Approximate values from a learned model for materials that may not exist (not calculations):

Calculations on rhombohedral Ga<sub>2</sub>HfRh (No. 166) with ML-r2SCAN meta-GGA yield a plasma energy ħω_p of 4.35 eV. Calculations on rhombohedral Co<sub>3</sub>Cr<sub>6</sub>LiSe<sub>23</sub> (No. 148) with ML-r2SCAN, from the Fermi surface yield a mean free-carrier plasma frequency ω<sub>pl</sub> of 1.05 eV. Calculations on V2MnSi (Ama2) with ML-r2SCAN meta-GGA yield a plasma energy ħω_p of 2.56 eV. Calculations on MgIn3Sn4 (P4/mmm) with ML-r2SCAN meta-GGA yield a plasma energy ħω_p of 8.22 eV. With ML-r2SCAN meta-GGA, we obtain for orthorhombic AlMgSi (No. 51) a plasma energy ħω_p of 6.78 eV. Calculations on rhombohedral Ca<sub>2</sub>InNi<sub>16</sub> (No. 160) with ML-r2SCAN meta-GGA yield a plasma energy ħω_p of 3.10 eV. Calculations on tetragonal Au<sub>2</sub>RhZn<sub>3</sub> (No. 123) with ML-r2SCAN meta-GGA yield a plasma energy ħω_p of 6.57 eV. With ML-r2SCAN meta-GGA, we obtain for monoclinic Mn<sub>2</sub>PdPtRh (No. 6) a plasma energy ħω_p of 3.24 eV.